Estimates, from a fitted model

For each compound: ML-estimated Young modulus [GPa]; ML-estimated thermal conductivity κ [W/m·K]; ML-estimated enthalpy of formation from the elements [eV/at.]; ML-estimated average atomic volume [Å³]; ML-estimated shear modulus G [GPa]
Ni₂VB₄: 390 38 -0.48 8.10 159
AlTi₄C₃: 330 34 -0.89 12.12 140
In₁.₉Bi₀.₁Se₃: 38 1.0 -0.59 27.8 14.5
MgCo₂B₂: 260 36 -0.31 9.85 103
HfAl₃Te₃Pb₂F₁₁: 47 1.0 -2.82 18.91 18.9
Ni4Sb8.38Sn3.62: 100 22 -0.24 22.7 40.0
Zr0.87Ti1.13O4: 230 3.6 -3.47 11.11 86
Ti1.99Hf0.01Mg8C9N: 170 7.1 -0.21 11.95 70